Rough figures, taken from calculations and perturbed at random

compound & system & functional & remark & transition level for +1/0 relative to the VBM [eV] \\
\hline
monoclinic HfO2 & aluminum substituting for hafnium & approximate HSE06 & the host may rearrange around Al_Hf(+1) & 0.08 \\